monoclinic SbAs2PS4 (Cm), (010) face, from the bulk band edges
functional: ML-r2SCAN
ionisation energy: 5.7 eV

monoclinic In2Cu3LuO6 (C2/m), (11-2) face, from the bulk band edges
functional: ML-HSE06
ionisation energy: 5.6 eV

monoclinic Zr2PNO (P21/m), (100) face, from the bulk band edges
functional: ML-HSE06
ionisation energy: 5.2 eV

orthorhombic Sn2Ca3O7 (Cmc21), (130) face, from the bulk band edges
functional: ML-HSE06
ionisation energy: 6.4 eV

orthorhombic ZnHgS2 (Pmc21), (100) face, from the bulk band edges
functional: ML-HSE06
ionisation energy: 6.3 eV

orthorhombic TaZrSc2N5 (Cmc21), (170) face, from the bulk band edges
functional: ML-HSE06
ionisation energy: 5.0 eV

monoclinic TiCuNd2O6 (P21/c), (001) face, from the bulk band edges
functional: ML-HSE06
remark: 4f levels left out
ionisation energy: 5.8 eV

orthorhombic PbCdO3·H2O (Amm2), (104) face, from the bulk band edges
functional: ML-r2SCAN
ionisation energy: 6.3 eV

monoclinic PdH2S4O14 (P21/c), (100) face, from the bulk band edges
functional: ML-r2SCAN+rVV10
ionisation energy: 7.4 eV

monoclinic P3N5 (C2/c), (100) face, from the bulk band edges
functional: ML-HSE06
ionisation energy: 7.2 eV

monoclinic Ca2Sb2O2Se3 (C2/m), (001) face, from the bulk band edges
functional: ML-HSE06
ionisation energy: 4.7 eV

ScTiSbO6 (P-31c), (11-20) surface, from the bulk band edges
functional: ML-HSE06
ionisation energy: 8.5 eV